At the ML-r²SCAN level, Li6Nb (Fm-3m) shows an absorptive part of the interband relative permittivity at 1.5 eV of 20.6.

According to ML-r²SCAN, InNiY2 (P4/mmm) has an ωp,max of 4.69 eV.

According to ML-r²SCAN, C3N4Nb8 (P-6m2) has a ρ of 8.07 g/cm³.

At the ML-r2SCAN with spin–orbit coupling level, AgIn5S4Te4 (P-42m) shows a conduction band spin-splitting energy of 0.3 meV.

At the ML-r²SCAN level, AlAs8Ga7 (F-43m) (temp. 300 K) shows a median mean free path of heat-carrying phonons of 304 nm.

According to ML-r²SCAN, O10Ra5Ru2 (C2/c) has a first-order pressure coefficient of the electronic gap of -11 meV/GPa.

At the ML-r²SCAN level, Mn3Ni7Si2 (I4/mmm) shows a lowest plasmon energy of 18.0 eV.

According to ML-r2SCAN+U, Bi2O5Pd (Cmcm) has a Poisson ratio (ν) of 0.361.

At the ML-r²SCAN level, Ag5V5W2 (C2/m) shows an absorptive part of the interband relative permittivity at 1 eV of 46.3.

According to ML-r²SCAN, Al6IrPd2Pt2RhZn6 (C2/m) has an absorptive part of the interband relative permittivity at 1.25 eV of 23.9.

At the ML-HSE level, OSeTe (P1) shows a predicted minimum vertical band gap in the presence of SOC of 1.86 eV.

According to ML-r2SCAN+U, CaFeHfO14P4 (P1) has a predicted direct band gap deformation potential ∂Eg,dir/∂ln V of 0.75 eV.